ML-r²SCAN predicts that Cu2C2N3H2Br2 (space group C2/c) (remark: without LO-TO splitting) has a top zone-centre optical mode of 3256 cm⁻¹. ML-r²SCAN+rVV10 gives CdC5ScSiH5Cl2 (space group C2/c) (remark: without LO-TO splitting) a top zone-centre optical mode of 2924 cm⁻¹. ML-r²SCAN predicts that Ag1 Cd1 F3 (space group Pnma) (remark: without LO-TO splitting) has a top zone-centre optical mode of 430 cm⁻¹. ML-r²SCAN+rVV10 gives Ag1 Ga1 Sn1 Te4 (space group P63/m) (remark: without LO-TO splitting) a top zone-centre optical mode of 211 cm⁻¹. ML-r²SCAN+rVV10 predicts that Bi1 P1 (space group R-3m) (remark: without LO-TO splitting) has a top zone-centre optical mode of 310 cm⁻¹. ML-r²SCAN gives Cu1 Mg1 O6 Se2 (space group C2/m) (remark: without LO-TO splitting) a top zone-centre optical mode of 857 cm⁻¹. ML-r²SCAN gives Lu5Fe3Ge10 (space group P21/c) (remark: without LO-TO splitting) a top zone-centre optical mode of 297 cm⁻¹. ML-r²SCAN gives BaPaTaS6 (space group Pna21) (remark: without LO-TO splitting) a top zone-centre optical mode of 430 cm⁻¹. ML-r²SCAN+U predicts that MnH2CPO6 (space group I-4) (remark: without LO-TO splitting) has a top zone-centre optical mode of 3409 cm⁻¹. ML-r²SCAN+U predicts that Li8Mg12P5S25 (space group C2/c) (remark: without LO-TO splitting) has a top zone-centre optical mode of 544 cm⁻¹. ML-r²SCAN predicts that Ca8 Ge15 O40 Pt1 (space group Pm) (remark: without LO-TO splitting) has a top zone-centre optical mode of 815 cm⁻¹. ML-r²SCAN gives Am1 Li10 Sb2 Si3 (space group I-42m) (remark: without LO-TO splitting) a top zone-centre optical mode of 479 cm⁻¹.